# Properties predicted by machine learning for materials that may not exist

Calculations on C12H21NO2 (P-1) with ML-r2SCAN+rVV10 yield a hole mass of 12.7 m_0.
With ML-r2SCAN+rVV10, without spin-orbit coupling, averaged at 300 K, over all directions, we obtain for MgAl2TeSe3 (Cm) a direction-averaged hole mass of 0.97 m_0.
With ML-r2SCAN, we obtain for Ca3AgBO6 (Ima2) a hole mass of 2.02 m_0.
With ML-r2SCAN, we obtain for LaFeOS2 (Pnma) a hole mass of 1.43 m_0.
With ML-r2SCAN+rVV10, we obtain for CsSrYI6 (P-31c) a hole mass of 3.7 m_0.
Calculations on Sr5Al2Sb6 (Pnma) with ML-r2SCAN+rVV10 yield a hole mass of 0.48 m_0.
Calculations on BaLaMgTaN4 (P2_1/c) with ML-r2SCAN yield a hole mass of 2.68 m_0.
Calculations on C11H8IN3O2 (P-1) with ML-r2SCAN+rVV10 yield a hole mass of 6.1 m_0.
Calculations on SnAl6Ti4O19 (P2_1/m) with ML-r2SCAN+U yield a hole mass of 4.9 m_0.
Calculations on Sr2CoTi2O7 (P-42_1m) with ML-r2SCAN+U yield a hole mass of 14.8 m_0.
With ML-r2SCAN+rVV10, we obtain for K3Rb3Th3PdSe2Cl20 (P222_1) a hole mass of 12.3 m_0.
With ML-r2SCAN, we obtain for Sr4V2O9 (Cc) a hole mass of 17.6 m_0.
With ML-r2SCAN+rVV10, we obtain for K7Pa2TlIn2Br8Cl14 (P-1) a hole mass of 4.1 m_0.
With ML-r2SCAN+rVV10, we obtain for carbon oxysulfide (P1) a hole mass of 3.08 m_0.
With ML-r2SCAN+U, we obtain for CuZnCoF6 (C2/c) a hole mass of 11.4 m_0.
With ML-HSE06 + SOC, we obtain for MgSc4GeSe8 (Pm) a hole mass of 0.80 m_0.
With ML-r2SCAN, we obtain for LuHfVCr2O12 (P2_1/m) a hole mass of 7.6 m_0.
With ML-r2SCAN+U, we obtain for K2GaCrO4 (P2/m) a hole mass of 4.5 m_0.
With ML-r2SCAN+U, we obtain for K17CeCo6S2O24 (R3m) a hole mass of 30.1 m_0.
With ML-r2SCAN, we obtain for Ca2Ag2BeO2Se2 (C2/c) a hole mass of 0.79 m_0.
Calculations on Li8GeO3N2 (I-4m2) with ML-r2SCAN yield a hole mass of 2.70 m_0.
Calculations on Eu(GaH4)3 (Fm-3c) with ML-r2SCAN yield a hole mass of 1.66 m_0.
With ML-r2SCAN+U, we obtain for AgCr3O8 (C2/m) a hole mass of 6.0 m_0.
Calculations on Fr3Sr2I2Br5 (I4/mmm) with ML-r2SCAN+rVV10 yield a hole mass of 3.9 m_0.